Estimates for ideal, clean interfaces

Ce(111) on MgB2(10−11) (aluminium diboride structure) | ML-predicted r2SCAN+rVV10 (remark: this method has passed no lab check, and failed one on pairs that react) | interface separation energy 2.86 J m⁻²
TaIr$_3$(100)/AlInN$_2$(100) [wurtzite (11-20)] | ML-predicted r2SCAN+rVV10 (remark: this method failed a lab check: work of separation) | work of separation per unit area 4.48 J m⁻²
Ca(001)/PdSi(111) (MnP structure) | ML-predicted r2SCAN+rVV10 (remark: this method has passed no lab check, and failed one on pairs that react) | interface separation energy 2.25 J m⁻²
NbAs(001)/Ag(100) | ML-predicted r2SCAN+rVV10 | work of separation per unit area 2.72 J m⁻²
SrHg(111)/Ta$_2$Ni(110) | ML-predicted r2SCAN+rVV10 | work of separation per unit area 2.51 J m⁻²
Nb$_2$GaC(0001)/ErSb(100) | ML-predicted r2SCAN+rVV10 | work of separation per unit area 2.68 J m⁻²
YGe$_3$(001)/Mo$_2$GaC(0001) | ML-predicted r2SCAN+rVV10 | work of separation per unit area 3.7 J m⁻²
Al(100)/Ir(111) | ML-predicted r2SCAN+rVV10 | work of separation per unit area 5.51 J m⁻²
LuRh$_2$(111)/Rh(100) | ML-predicted r2SCAN+rVV10 | work of separation per unit area 4.7 J m⁻²
La$_2$Hf$_2$O$_7$(110)/SrN$_2$O$_6$(110) | ML-predicted r2SCAN+rVV10 | work of separation per unit area 0.85 J m⁻²
ErSb(100)/AuSn(10-10) | ML-predicted r2SCAN+rVV10 | work of separation per unit area 1.03 J m⁻²
Ti$_2$InN(10-10)/SnO$_2$(110) | ML-predicted r2SCAN+rVV10 (remark: this method failed a lab check: work of separation) | work of separation per unit area 2.08 J m⁻²